Machine-learning estimates, not calculations

1. fcc rhodium, $\mathrm{V_{Rh}}$-mediated $\mathrm{Ag_{Rh}}$ diffusion: surrogate r2SCAN meta-GGA migration barrier 1.88 eV
2. m-hafnium oxide, $\mathrm{F_{O}}$–$\mathrm{Si_{O}}$ center: ML-estimated HSE06 hybrid DFT binding energy (positive if they attract) (F_O(+1) + Si_O(+6) → F_O–Si_O(+7)) -1.1 eV
3. 2H-MoS2 [P63/mmc], Cl on S's site next to O on S's site: ML-HSE06 hybrid DFT binding energy (positive if they attract) (Cl_S(+1) + O_S(0) → Cl_S–O_S(+1)) 0.16 eV
4. quartz (silica) [P3$_2$21], $\mathrm{P_{O}}$–$\mathrm{Cu_{i}}$ center: ML-estimated HSE06 hybrid DFT (remark: shallow levels aren't counted) transition level above valence band (+1/0) 3.2 eV